Surrogate-model predictions

Task: estimate the estimated r2SCAN+rVV10 result for TaAs(001) [I4₁md] grown on CaCN₂(11-20) [R-3m] (remark: this method failed a lab check: work of separation).
Answer: work of separation 0.16 J/m²